# Estimates from a network trained on simulations for materials that may not exist (not first-principles results)

1. WFeSr4O8 [#160]: ML-r²SCAN+U and HSE06 static permittivity 26.1
2. Zr3Mn4GeO16 [#111]: ML-HSE06 hybrid DFT estimated band gap 2.57 eV
3. glassy Si–C (40 at.% Si and 60 at.% C, 2.618 g/cm3): ML-r2SCAN meta-GGA (remark: a learned potential made the glass) static dielectric constant 12.7
4. Re (0001) contact to h-BN monolayer: ML-r²SCAN+rVV10 unrelaxed work of separation 0.89 J/m²